formula & method & remark & reversible work per unit area to separate the interface into two free surfaces [J/m2] \\
\hline
Al (111) in contact with CoSi$_2$ (110) & ML-r2SCAN+rVV10 & this method failed a lab check & 2.72 \\
Zr (0001) in contact with Ni$_2$Si (210) & ML-r2SCAN+rVV10 & this method failed a lab check & 4.23 \\
Cu$_3$Au (111) in contact with VC (001) & ML-r2SCAN+rVV10 & this method failed a lab check & 2.14 \\
In (101) in contact with LiCl (110) & ML-r2SCAN+rVV10 & this method failed a lab check & 0.30 \\
Rh(001) on MoB2(10−14) (rhombohedral MoB2 structure) & ML-r2SCAN+rVV10 & this method failed a lab check & 4.72 \\
Al$_3$Sc (111) in contact with Ti-terminated PbTiO$_3$ (100) & ML-r2SCAN+rVV10 & this method failed a lab check & 1.48 \\
Na (110) in contact with Nb$_2$O$_5$ (111) & ML-r2SCAN+rVV10 & this method failed a lab check & 1.24 \\
Pt (111) in contact with W$_2$C (101) & ML-r2SCAN+rVV10 & this method failed a lab check & 4.42 \\